formula  space group  system  functional  remark  result
amorphous Ge63Mg37 oxynitride with 11% N  -  -  ML-HSE  a learned potential made the glass  predicted gap with tail states 3.95 eV
Bi5Ga2In5  Pnma, no. 62  -  ML-r2SCAN+rVV10  -  predicted band gap 0.00 eV
BaPt2CuGa4  R-3m  -  ML-r²SCAN  -  predicted band gap 0.00 eV
In0.5Ga0.5As/GaAs0.6875P0.3125 on InP(001)  -  -  ML-HSE06+SOC  this method failed a lab check  electron barrier from the first layer into the second 0.35 eV
Sc3Al2Zn2Ga  P3  -  ML-r²SCAN  -  mean linear thermal expansion at 300 K 13.2 ppm/K
1L-SnS contacted by PtTe2  -  -  ML-r2SCAN+rVV10 with HSE06 band edges  this method failed a lab check  electron barrier 1.15 eV
Bi0.5La0.5ScO3/KTaO3 heterostructure (substrate: GdScO3(001))  -  -  an ML model of a dielectric-dependent hybrid+SOC  this method failed a lab check  electron barrier from the first layer into the second -1.06 eV
1L-GaS contacted by ZrC(100)  -  -  ML-r2SCAN+rVV10 with HSE06 band edges  this method failed a lab check  electron barrier 0.35 eV
CaLi2SiSe4  I-42m, no. 121  Li-on-Ca antisite defect  ML-r2SCAN+rVV10 with HSE06 band edges  further charges may be stable  transition level above valence band (0/-1) 0.35 eV
orthorhombic ScAlN2(100) [wurtzite (11-20)] on a monoclinic BiVO4(010) substrate  -  -  ML-r2SCAN+rVV10 with HSE06 band edges  -  valence offset (film less substrate) 0.98 eV
Al6Li2N7  R-3m, no. 166  -  ML-GGA-PBEsol  -  phonon-limited resistivity at 300 K 41.4 μΩ cm
U2LiKS4  Cmcm, no. 63  -  ML-r2SCANh  -  predicted band gap 0.64 eV
amorphous Y2O3/La2O3-doped HfO2 (8.3 mol% Y2O3 and 2.8 mol% La2O3)  -  -  ML-r2SCAN+rVV10  a learned potential made the glass  formation energy -3.77 eV/atom
Nb2Si3NiSb3  P1, no. 1  -  ML-r²SCAN  -  formation energy -0.29 eV per atom
a-Te82Mo9Sb9  -  -  ML-r2SCAN+rVV10  a learned potential made the glass  density 5.77 g/cm³
amorphous Si64Al21Ti15 oxynitride with 11% N  -  -  an ML model of a learned potential  -  density 2.54 g/cm³